| Formula | Symmetry | Theory | ε0 − ε∞ |
|---|---|---|---|
| orthorhombic Sm2Ag2SeS3 | Imma, no. 74 | ML-r2SCAN and r2SCAN+rVV10 | 10 |